Estimated by a model fitted to DFT

Calculations on Im-3m V(110) on Fddd TiSi2(010) with estimated r²SCAN+rVV10 yield a separation work of 4 J/m2.

With estimated r²SCAN+rVV10, we obtain for a LiTa₃O₈(010)/ZnO(101̄0) stack a separation work of 1.7 J/m2.

With estimated r²SCAN+rVV10, we obtain for a hexagonal YSi₂(112̄0)/Ag(100) stack a separation work of 1.7 J/m2.

Calculations on Fm-3m ThN(111) on P63mc AlN(0001)B with estimated r²SCAN+rVV10 (remark: this method failed a lab check: work of separation) yield a separation work of 3.2 J/m2.

With estimated r²SCAN+rVV10, we obtain for an Ir₄Si₅(001)/CdBr₂(0001) [4H polytype] stack (remark: this method failed a lab check: work of separation) a separation work of 0.3 J/m2.

Calculations on Pnma PtGe(011) on P42/mnm MoO2(101) with estimated r²SCAN+rVV10 yield a separation work of 1.5 J/m2.

Calculations on the K(110)/ZnO(101̄0) interface with estimated r²SCAN+rVV10 (remark: this method failed a lab check: a work of adhesion's change between two substrates) yield an ideal work of separation (W_sep) of 0.8 J/m2.

Calculations on a FeRh(100)/Cu₂ZnSiTe₄(001) stack with estimated r²SCAN+rVV10 (remark: this method failed a lab check: work of separation) yield a separation work of 2.3 J/m2.

Calculations on an Y₃Ge₅(001)/KH(100) stack with estimated r²SCAN+rVV10 (remark: this method failed a lab check: work of separation) yield a separation work of 0.5 J/m2.

Calculations on a TaN(101̄0) [P6̄2m]/YZn(100) stack with estimated r²SCAN+rVV10 yield a separation work of 3.9 J/m2.

With estimated r²SCAN+rVV10, we obtain for a RuO₂(110)/KGa₃(112) stack (remark: this method failed a lab check: work of separation) a separation work of 2.1 J/m2.

Calculations on a Mo₂N(101)/KCl(110) stack with estimated r²SCAN+rVV10 (remark: this method failed a lab check: work of separation) yield a separation work of 0.7 J/m2.